All values below are estimates from a machine-learned model of what the named method would give, not calculations or measurements. Some random noise has been added.

Modelling the Ag interstitial in the interfacial region of Pd (fcc)/Si(110) (remark: an idealized interface) with ML-estimated DFT-r2SCAN, one finds that the segregation energy (energy change on moving the dopant from inside the semiconductor to its most stable interface site) is -2.8 eV.
With ML-estimated DFT-r2SCAN, the interface segregation energy (lowest-energy interface site minus semiconductor bulk site) for a single Zr interstitial at the interface of Ga (α-gallium) on Si(100) (remark: an idealized interface) is -2.8 eV.
The entry for an interstitial C atom at the interface that Si(110) forms with YRh$_{5}$ (relaxed from COD 1523668) (remark: an idealized interface) records the ML-estimated DFT-r2SCAN segregation energy (negative when the best interface site is more stable than a site inside the semiconductor) as about -2.10 eV.
Entry for substitutional Sb on the Ge site located at the Ge(111)/NiSi (MnP type) boundary (remark: an idealized interface): ML-estimated DFT-r2SCAN dopant segregation energy = -0.71 eV.
For Hf at an interstitial site in the interfacial region of Pd (fcc)/Si(110) (remark: an idealized interface), the ML-estimated DFT-r2SCAN dopant segregation energy is about -2.87 eV.
Within ML-estimated DFT-r2SCAN, the interfacial dopant segregation energy for Ru at an interstitial site located at the Si(111)/Rh$_{2}$Si boundary (remark: an idealized interface) comes to -2.1 eV.
